Compound, Symmetry, System, Functional, Remark, Result
KCuZnTiSe₃S, Ama2, P-on-S substitution (PS), "an ML model of the study of a defect (r2SCAN, against HSE06's band edges, with one trapped carrier's self-interaction removed)", further charges may be stable, "energy of formation of the defect with the Fermi energy at the gap centre, in the growth limit that favours it 1.5 eV"
Ba4BiNTe, P3m1, -, ML-r2SCAN+rVV10, -, effective mass of electrons 0.5 m_e
amorphous Si73Li27 oxide, -, -, ML-r2SCAN with HSE06's shift, a learned potential made the glass; this method failed a lab check, predicted Tauc band gap 7.0 eV
Ba₂ZnAs₂(010)/MgAl₂O₄(100) heterojunction, -, -, ML-r2SCAN+rVV10 with HSE06 band edges, -, barrier height for holes going from Ba₂ZnAs₂ to MgAl₂O₄ 4.3 eV